Machine-learning estimates, not calculations

At the surrogate r2SCAN+rVV10 level, Pt(100) with a Be(10-11) overlayer shows a work of separation of 5.42 J m⁻².
At the surrogate r2SCAN+rVV10 level, PtO2(100) with a PbI2(0001) [4H polytype] overlayer shows a work of separation of 0.33 J m⁻².
At the surrogate r2SCAN+rVV10 level, I4/mcm CuAl2(101) on Fm-3m LaN(100) (remark: this method failed a lab check: work of separation) shows a work of separation of 1.83 J m⁻².
According to surrogate r2SCAN+rVV10, Al(111) on top of Li2CO3(001) (zabuyelite structure) (remark: this method failed a lab check: a work of adhesion's change between two substrates) has a work of separation of 0.34 J m⁻².
According to surrogate r2SCAN+rVV10, P63/mmc La(0001) on P63/mmc NiAs(10-10) has a work of separation of 2.88 J m⁻².
At the surrogate r2SCAN+rVV10 level, YbIn(110) with a Ti2AlN(0001) overlayer shows a work of separation of 3.17 J m⁻².
At the surrogate r2SCAN+rVV10 level, V2C(110) with a PdCoO2(0001) overlayer shows a work of separation of 5.73 J m⁻².
According to surrogate r2SCAN+rVV10, Pnma SrZrO3(001) on Pm-3m CsHgF3(110) has a work of separation of 1.58 J m⁻².
At the surrogate r2SCAN+rVV10 level, ZnAl2Se4(100) with a Bi2O2Te(112) overlayer shows a work of separation of 0.29 J m⁻².
According to surrogate r2SCAN+rVV10, CuZn(110) on NbC(001) (rock salt structure) (remark: this method has passed no lab check, and failed one on pairs that react) has a work of separation of 1.94 J m⁻².
According to surrogate r2SCAN+rVV10, Re(0001) on top of WSi-ended W5Si3(110) (W5Si3 structure) (remark: this method has passed no lab check, and failed one on pairs that react) has a work of separation of 5.04 J m⁻².
At the surrogate r2SCAN+rVV10 level, Os(0001) with a LiPb(10-11) overlayer shows a work of separation of 2.42 J m⁻².
According to surrogate r2SCAN+rVV10, NaTmS2(0001) with a V2AlC(0001) overlayer (remark: this method failed a lab check: work of separation) has a work of separation of 1.36 J m⁻².
According to surrogate r2SCAN+rVV10, SiC(111)A [F-43m] with an Y2C(0001) overlayer (remark: this method failed a lab check: work of separation) has a work of separation of 3.53 J m⁻².
According to surrogate r2SCAN+rVV10, P63/mmc Be(0001) on I4/mcm Ta5Si3(101) has a work of separation of 3.39 J m⁻².
At the surrogate r2SCAN+rVV10 level, NdBO3(011) with a Si2N2O(100) overlayer shows a work of separation of 1.9 J m⁻².
At the surrogate r2SCAN+rVV10 level, Al3Sc(111) on top of TaB(101) (CrB structure) (remark: this method has passed no lab check, and failed one on pairs that react) shows a work of separation of 3.4 J m⁻².
At the surrogate r2SCAN+rVV10 level, MgTe(10-10) with a WC(10-11) overlayer (remark: this method failed a lab check: work of separation) shows a work of separation of 1.42 J m⁻².
According to surrogate r2SCAN+rVV10, P4/mmm MnPt(110) on Im-3m Na(110) has a work of separation of 1.59 J m⁻².
At the surrogate r2SCAN+rVV10 level, HfRu(100) with a ZrRu(110) overlayer shows a work of separation of 4.69 J m⁻².
At the surrogate r2SCAN+rVV10 level, Ge2As2Te5(0001) with an YVO4(100) overlayer shows a work of separation of 0.34 J m⁻².
According to surrogate r2SCAN+rVV10, P-4m2 CdZnTe2(112) [zincblende (110)] on P42/nmc ZrO2(100) has a work of separation of 0.55 J m⁻².
According to surrogate r2SCAN+rVV10, CdTe(100) with a TiW(110) [bcc (110)] overlayer (remark: this method failed a lab check: work of separation) has a work of separation of 1.91 J m⁻².
At the surrogate r2SCAN+rVV10 level, Fe(110) with a Mo2GaC(0001) overlayer shows a work of separation of 5.47 J m⁻².
According to surrogate r2SCAN+rVV10, P63/mmc Tc(0001) on Cmcm InBr(110) (remark: this method failed a lab check: work of separation) has a work of separation of 1.27 J m⁻².
At the surrogate r2SCAN+rVV10 level, Mo2N(001) with a ScSb(100) overlayer shows a work of separation of 3.05 J m⁻².
According to surrogate r2SCAN+rVV10, WSe2(0001) with a Sn(100) overlayer (remark: this method failed a lab check: work of separation) has a work of separation of 0.4 J m⁻².
According to surrogate r2SCAN+rVV10, ScPtSb(110) with a Ni2In3(01-11) overlayer (remark: this method failed a lab check: work of separation) has a work of separation of 1.78 J m⁻².
According to surrogate r2SCAN+rVV10, Mo2N(101) with a GdSb(100) overlayer has a work of separation of 3.04 J m⁻².
According to surrogate r2SCAN+rVV10, P4132 Mo3Al2C(110) on Pm-3m LaSn3(110) has a work of separation of 2.52 J m⁻².
At the surrogate r2SCAN+rVV10 level, NdHg(110) with a Ti2GaN(0001) overlayer shows a work of separation of 2.8 J m⁻².
According to surrogate r2SCAN+rVV10, HfH2(112) with a Cs(110) overlayer has a work of separation of 0.62 J m⁻².